Estimates for ideal, clean interfaces

crystal & method & remark & work of separation [J m⁻²] \\
\hline
Im-3m Ta(110) on I-42d MgSiAs2(110) & ML-predicted r2SCAN+rVV10 & this method failed a lab check: work of separation & 2.7 \\
film of perovskite Ti$_{3}$AlC(100) on monoclinic Ni$_{3}$Sn$_{4}$(001) & ML-predicted r2SCAN+rVV10 & - & 3.3 \\
film of cubic FeRh(110) on 413 MAX phase AlTi$_{4}$N$_{3}$(0001) & ML-predicted r2SCAN+rVV10 & - & 4.7 \\
film of rhombohedral Ni$_{3}$S$_{2}$(21$\bar{3}$1) on cubic SiC$_{2}$N$_{4}$(111) & ML-predicted r2SCAN+rVV10 & this method failed a lab check: work of separation & 0.6 \\
orthorhombic Ag2BaSnSe4(001) on an anosovite-type Ta3N5(001) substrate & ML-predicted r2SCAN+rVV10 & - & 0.8 \\
film of rhombohedral CdCN$_{2}$(11$\bar{2}$0) on perovskite CaSnO$_{3}$(001) & ML-predicted r2SCAN+rVV10 & - & 1.3 \\
film of trigonal Ti$_{3}$O(0001) on cubic YPt$_{3}$(111) & ML-predicted r2SCAN+rVV10 & - & 5.2 \\
film of cubic LuRh$_{2}$(100) on hexagonal NiAs(10$\bar{1}$0) & ML-predicted r2SCAN+rVV10 & - & 3.6 \\